Surrogate-model predictions

## hexagonal La2O3, nearest-neighbor pair of Mg replacing a La atom and Mg in place of one La atom
ML-HSE06 results
binding energy of the pair in charge state 0: 0.7 eV

## monoclinic HfO2 [P21/c], Sc on Hf's site next to Si on O's site
ML-predicted HSE06 results
binding energy (positive if they attract) (Fermi level at the conduction band's bottom): -0.37 eV

## MgO [Fm-3m], 1NN complex of the In-on-Mg substitution with P at a site normally held by O
estimated HSE06 results
binding energy (positive if they attract) (In_Mg(+1) + P_O(-1) → In_Mg–P_O(0)): 0.99 eV

## wurtzite GaN, tellurium substituting for nitrogen paired with an extra, interstitial beryllium atom
ML-estimated HSE06 results
fixed-charge binding energy for Te_N(+1) + Be_i(+2) + 2 e⁻ → Te_N–Be_i(+1): -0.11 eV